Estimates, from a fitted model

Columns: ML-estimated highest phonon frequency [cm⁻¹]; ML-estimated bulk modulus B [GPa]; ML-estimated atomic volume Ω [Å³/atom]; ML-estimated Young's modulus [gigapascals]
SSiGe | 444, 43.1, 20.2, 77
Co3As2Pb3S3O14 | 1077, 51, 14.06, 63
Cu3RhS8 | 437, 85, 16.84, 100
Zn11C2N10 | 1628, 115, 12.15, 120
Al0.64In0.13Ga0.2208Sn0.0092N | 797, 184, 11.30, 260
AuCAs | 1191, 51, 18.77, 78
SrCoP | 378, 80, 20.1, 110
Nb1.128Se1.8Te0.2 | 322, 63, 21.6, 90
ErVS4 | 464, 60, 21.6, 60
LiTe2Al5 | 435, 42.5, 23.5, 55
Cd0.26Mg0.74Se | 299, 52, 26.5, 43
NiAs1.32O0.68 | 458, 127, 13.91, 150
Eu2SiSe4 | 377, 40.0, 27.5, 50
I1.92Br0.08O4 | 840, 31.7, 16.22, 45
PdSe0.9Te1.1 | 215, 68, 22.0, 59
Li3LaSb2 | 331, 43.6, 22.7, 76
NaFeSeO4F | 900, 54, 13.06, 78
Ca0.85Eu0.15B6 | 1294, 156, 10.29, 220
CaPd3C | 684, 123, 14.90, 110
MnBiSi3O3 | 844, 63, 17.32, 80
Pd3Te4 | 186, 71, 22.9, 69
Ta5Se4 | 238, 101, 19.17, 130
BaNa10Sn12 | 211, 23.2, 31.2, 29
AlSe | 445, 30.1, 24.3, 45